Estimated by a model fitted to DFT

tetragonal zirconia (space group No. 137), Hf diffusing interstitially, net charge +4 | surrogate DFT-r2SCAN | migration barrier 2.76 eV
diamond-cubic germanium, Si(Ge)–N(i) complex | estimated DFT-HSE06 | Eb (> 0 is attractive) for Si(Ge)^{0} + N(i)^{0} -> (Si(Ge)-N(i))^{0} 0.49 eV